Surrogate-model predictions

Pd(111) on NbC(110) (rock salt structure) by ML-predicted r2SCAN+rVV10 (remark: this method has passed no lab check, and failed one on pairs that react) → work of separation 4.21 J/m²
CoGa(111)/MgBr2(0001) junction by ML-predicted r2SCAN+rVV10 (remark: this method failed a lab check: work of separation) → work of separation 0.69 J/m²
MnPt(001)/SrO2(001) junction by ML-predicted r2SCAN+rVV10 (remark: this method failed a lab check: work of separation) → work of separation 3.61 J/m²
Cmcm ZrSi(010) on Cmc21 Bi2SiO5(100) by ML-predicted r2SCAN+rVV10 (remark: this method failed a lab check: work of separation) → work of separation 2.35 J/m²
C2/m BaBiO3(10-1) on F-43m BN(110) by ML-predicted r2SCAN+rVV10 → work of separation 1.94 J/m²
InGaP2(100) [zincblende (110)]/MgGeAs2(001) junction by ML-predicted r2SCAN+rVV10 → work of separation 1.29 J/m²
Ir(001) on β-silicon nitride-structured Si3N4(10−10) by ML-predicted r2SCAN+rVV10 (remark: this method failed its lab check) → work of separation 2.94 J/m²
TaB2(0001)/Ag3Sn(100) junction by ML-predicted r2SCAN+rVV10 → work of separation 3.47 J/m²
Cmcm SrSn(001) on Pm-3m TbHg(100) by ML-predicted r2SCAN+rVV10 → work of separation 1.66 J/m²
I4/mmm Mn2Au(001) on Fm-3m NaBr(100) by ML-predicted r2SCAN+rVV10 (remark: this method failed a lab check: work of separation) → work of separation 0.46 J/m²
Fm-3m Yb(111) on P21/c MoO2(10-1) by ML-predicted r2SCAN+rVV10 → work of separation 2.63 J/m²
VNi3(101)/Ta5Ge3(110) junction by ML-predicted r2SCAN+rVV10 → work of separation 4.98 J/m²
V3Sb(100)/Rb2PbCl6(110) junction by ML-predicted r2SCAN+rVV10 (remark: this method failed a lab check: work of separation) → work of separation 1.84 J/m²
Rh(111) on Ta-terminated tungsten carbide-structured TaN(10−11) by ML-predicted r2SCAN+rVV10 (remark: this method has passed no lab check, and failed one on pairs that react) → work of separation 5.15 J/m²
Fe3O4(110)/NiSb2(110) junction by ML-predicted r2SCAN+rVV10 → work of separation 1.42 J/m²
TbZn(100)/FeSi(100) junction by ML-predicted r2SCAN+rVV10 (remark: this method failed a lab check: work of separation) → work of separation 3.54 J/m²